Surrogate-model predictions for possibly hypothetical materials (not calculations)

With ML-r2SCAN, we obtain for GaAs(100) with a ZrNi<sub>2</sub>Si<sub>2</sub> overlayer an interfacial energy σ of 1.01 J/m².
Calculations on amorphous 86.4TiO<sub>2</sub>-9.7B<sub>2</sub>O<sub>3</sub>-4Ta<sub>2</sub>O<sub>5</sub> (mol%) with ML-r2SCAN with HSE06's shift (remark: a learned potential made the glass; this method failed a lab check) yield an estimated optical gap E<sub>opt</sub> from Tauc extrapolation of 4.07 eV.